Approximate values from a learned model for known or invented materials (not first-principles results):

Formula, Space group, Theory, ħω_p [eV]
La4Y2Zn18Ge9, I-4m2, ML-r2SCAN, 2.43
Co3Te6RuPt10, P4/mmm, ML-r2SCAN, 2.92
Y5ZnSi2, I4/mcm, ML-r2SCAN, 1.75
ordered Hf0.5Zr6Ti0.5Bi2, Pmmm, ML-r2SCAN, 2.38
Pt8Sb, I4/mmm, ML-r2SCAN, 4.97
Sr2NiSn6, P-3m1, ML-r2SCAN, 4.33
CrRu3P4, Pm, ML-r2SCAN, 2.17
Zr4ZnGaN2, P2/m, ML-r2SCAN, 3.26